ZrAg on diamond(110) | ML-DFT (r2SCAN) | interface energy: 2.9 J/m²
La4SnO4Se4 in C2/m | ML-DFT (r2SCAN) | mean electron mass: 0.4 electron masses
NaIn6Si in Cmc2_1 | ML-r2SCAN+rVV10 | bulk modulus: 39 GPa
Li2PbGeO4 in Pc | ML-r2SCAN+U | bulk modulus: 58 GPa
HgCdAsBr in Pmma, (211) surface | ML-r2SCAN+rVV10 | ionization potential: 5.7 eV
amorphous Fe–W–Nb (38 at.% Fe, 32 at.% W and 30 at.% Nb) | ML-DFT (r2SCAN) (remark: a learned potential made the glass) | formation energy: 0.3 eV/atom
WSb2O6 in Pmn2_1 | ML-DFT (r2SCAN) | mean linear thermal expansion at 300 K: 10 ppm/K
amorphous Bi21Si11Te68 | ML-DFT (r2SCAN) (remark: a learned potential made the glass) | static dielectric constant: 26